Properties predicted by machine learning for real and hypothetical materials (not first-principles results).

Within ML-DFT (r2SCAN), a-Si₀.₆₂La₀.₂₆Y₀.₁₂O₁.₆₅₂N₀.₁₀₅ (remark: a learned potential made the glass) is found to have a formation energy of -3.12 eV/atom.